Compound, Symmetry, Theory, Interband ε2 (0.75 eV)
Hf7Nb3Si4As4, #140, ML-DFT-r2SCAN, 50.4
AgGa2Te4, #111, ML-DFT-r2SCAN, 4.03
Pd2FeIn3, #123, ML-DFT-r2SCAN, 40.0
PtAuO4, #12, ML-r2SCAN+rVV10, 9.2
SrZnAs2, #63, ML-r2SCAN+rVV10, 9.0
MgSb2, #62, ML-r2SCAN+rVV10, 28.2
Hf5Pt, #166, ML-DFT-r2SCAN, 55
ordered Ba0.5Ca0.5Pd2Al, #187, ML-DFT-r2SCAN, 31.1
Al12Cd2Bi10Ru3, #38, ML-r2SCAN+rVV10, 21.0
Cu11As3P3Pd3Se7, Immm, ML-DFT-r2SCAN, 34.3
Mn2Co2PtSb2, #115, ML-DFT-r2SCAN, 15.4
IrTi3N2, P63/mmc, ML-DFT-r2SCAN, 56
AlCd5, #12, ML-DFT-r2SCAN, 71
Ba4MgBi3O12, #99, ML-DFT-r2SCAN, 0.387
Ti2Ir3In2, #166, ML-DFT-r2SCAN, 21.5
Gd3ScIn12Rh8, #129, ML-DFT-r2SCAN, 44.3